Mg2Pd6Te (P-62m)
functional: ML-r²SCAN
elastic stiffness C12: 109 GPa